At the ML-r2SCAN+rVV10 with HSE06 band edges level, Ni(001) on K-ended KMgF3(001) (cubic perovskite structure) shows an electron barrier of 5.58 eV.
According to ML-r2SCAN+rVV10 with HSE06 band edges, a Zr (0001)/LaGaO$_{3}$ (010) stack has an electron barrier of 1.81 eV.
According to ML-r2SCAN+rVV10 with HSE06 band edges, a Mo (110)/Ta$_{2}$O$_{5}$ (110) stack has an electron barrier of 0.97 eV.
According to ML-r2SCAN+rVV10 with HSE06 band edges, an Ag (111)/YAlO$_{3}$ (001) stack has an electron barrier of 3.61 eV.
At the ML-r2SCAN+rVV10 with HSE06 band edges level, an Au (111)/ScN (001) stack shows an electron barrier of 0.18 eV.
According to ML-r2SCAN+rVV10 with HSE06 band edges, V(110) on MgGa2O4(001) (spinel structure) has an electron barrier of 0.73 eV.
At the ML-r2SCAN+rVV10 with HSE06 band edges level, an AgMg (110)/Ta$_{2}$O$_{5}$ (111) stack shows an electron barrier of 0.57 eV.
At the ML-r2SCAN+rVV10 with HSE06 band edges level, Ce(001) on Ga2O3(010) (β-gallia structure) shows an electron barrier of 0.30 eV.